Estimated by a model fitted to DFT

Crystal  Case  Functional  Binding energy (positive if they attract) (Mg_Hf(-2) + O_Hf(-2) → Mg_Hf–O_Hf(-4)) [eV]
monoclinic HfO2  complex formed by an O-on-Hf antisite and Hf-site Mg  ML-estimated HSE06  -0.11